# Estimates from a network trained on simulations for possibly hypothetical materials

Ge2Si2Ti5(110) surface (space group Cmce, orthorhombic) was studied in ML-r2SCAN, where its surface energy equals 1.8 J/m2.